ML estimates for known or invented materials (not simulated directly).

When Hf3Nb9Ag4B8 (P31m) is calculated with ML-DFT (r2SCAN), the resistivity times mean free path along best axis is 18.8 ×10⁻¹⁶ Ω m².
We ran ML-DFT (r2SCAN) on CoPd₂Be₃ (P6̄m2) and found that its resistivity times mean free path along best axis is 11.8 ×10⁻¹⁶ Ω m².
When CaBi₄S₈ (R3̄m) is calculated with ML-DFT (r2SCAN), the resistivity times mean free path along best axis is 34.9 ×10⁻¹⁶ Ω m².
We ran ML-DFT (r2SCAN) on Ca₂Pd₄CuGa₃ (P4̄m2) and found that its resistivity times mean free path along best axis is 13.2 ×10⁻¹⁶ Ω m².
When MgSc4Al3 (C2/m) is calculated with ML-DFT (r2SCAN), the resistivity times mean free path along best axis is 19.3 ×10⁻¹⁶ Ω m².
When FeNi₅Ba₂ (I4/mmm) is calculated with ML-DFT (r2SCAN), the resistivity times mean free path along best axis is 17.4 ×10⁻¹⁶ Ω m².
We ran ML-DFT (r2SCAN) on Ca₂Au₄ZnRh₃ (P4̄m2) and found that its resistivity times mean free path along best axis is 16.2 ×10⁻¹⁶ Ω m².
When YPd₅Ge₃ (Cmcm) is calculated with ML-DFT (r2SCAN), the resistivity times mean free path along best axis is 17.3 ×10⁻¹⁶ Ω m².